Neither calculated nor measured, every value below is a machine-learned model's estimate of what the named method would find. Some random noise has been added.

What does ML-HSE06 give for the neutral-state binding energy of zinc-blende CdTe containing the Mn_i defect and the Mo interstitial as nearest neighbours? about 3.6 eV.
The short answer is that the ML-r2SCAN dopant segregation energy for an interstitial Ti atom at the junction of NiAs2 and Si(001) (remark: an idealized interface) is -2.47 eV.
Within ML-r2SCAN+rVV10, the impurity-modified work of separation for the Pd(111)/Si2N2O(110) (sinoite structure) junction incorporating Cr at a coverage of 1/2 ML (remark: this method failed its lab check) comes to about 2.8 J/m2.
Applied to Ga occupying one Ge site at the interface of Sr5Ge3 on Ge(110) (remark: an idealized interface), ML-r2SCAN gives the best-site segregation energy (interface minus semiconductor interior) as about -0.4 eV.
Question: For Pt(001) in contact with SrMoO4(112) (scheelite structure) across an interface containing 4.6 atoms of N per square nanometre (remark: this method failed a lab check: a work of adhesion's change between two substrates), what is the relaxed work of separation (impurity left on the energetically preferred surface) in ML-r2SCAN+rVV10? Answer: 0.67 J/m2.
At the ML-HSE06 level, the neutral-pair binding energy (positive when the pair is more stable than its separate neutral parts) for vanadium at an interstitial site and a single Sr atom replacing Ga in adjacent positions in the In0.5Ga0.5As, with In and Ga in alternate (001) planes (the real alloy is mostly random) lattice is about 1.5 eV.
The ML-HSE06 functional places the pair binding energy (energy of the isolated neutral defects minus that of the neutral pair) for an interstitial Ni atom with the Ta interstitial as its nearest neighbour in La2O3 at about 1.02 eV.
Applied to the nearest-neighbour pair of one Se atom in place of a host O atom and substitutional La on the In site in In2O3 (Ia-3), ML-HSE06 gives the pair binding strength (energy by which the neutral pair lies below its separate neutral constituents) as about 0.0 eV.
The predicted relaxed interfacial work of separation for the interface between Co(0001) and rock salt-type TiC(110) containing 14.2 atoms of H per square nanometre (remark: this method has passed no lab check, and failed one on pairs that react), using ML-r2SCAN+rVV10, is about 2.7 J/m2.
In ML-HSE06, the neutral-pair binding energy (positive when the pair is more stable than its separate neutral parts) associated with the nearest-neighbour configuration of the Ti-on-W substitution and an adsorbed Cr atom in monolayer WSe2 is 2.6 eV.
ML-HSE06 capture energy (drop in energy on adding one neutral interstitial to the neutral cluster) for an interstitial Ni atom attached to a complex of one vacancy and one C on adjoining lattice sites in germanium: about 3.6 eV.
ML-HSE06 binding energy (separated minus paired, all defects neutral) for a single C adatom in the first coordination shell of an extra N atom on the monolayer in monolayer MoS2: 2.32 eV.
The entry for YIr (relaxed from COD 1523282) on Si(001) with a substitutional Bi atom at the interface (remark: an idealized interface) records the ML-r2SCAN solute segregation energy (energy with the dopant at its preferred interface site less that with it in the semiconductor) as -1.3 eV.
With exchange and correlation described by ML-r2SCAN, the energy of segregation (dopant at the optimal interface site minus dopant in the semiconductor) for the LaGe/Ge(110) heterointerface hosting Te occupying one Ge site (remark: an idealized interface) is -2.9 eV.
Turning to one C atom in an interstitial position placed at the TaB2-on-SiGe(110) interface (remark: an idealized interface), the ML-r2SCAN solute segregation energy (energy with the dopant at its preferred interface site less that with it in the semiconductor) amounts to about -2.7 eV.
The entry for CuAu(101)/NaF(001) (rock salt structure) with 7.2 H atoms per square nanometre between film and substrate (remark: this method failed a lab check: a work of adhesion's change between two substrates) records the ML-r2SCAN+rVV10 work of separation (relaxed, with the impurity staying on whichever surface gives the lower energy) as about 0.38 J/m².
For one Ti atom in an interstitial position as a nearest neighbour of Co substituting for B in zinc-blende BAs, we find the ML-HSE06 pair binding energy (energy of the isolated neutral defects minus that of the neutral pair) to be 1.6 eV.
At the ML-r2SCAN level, the dopant segregation energy for Si on the Ge sublattice placed at the TiSi-on-Ge(111) interface (remark: an idealized interface) is about -0.13 eV.
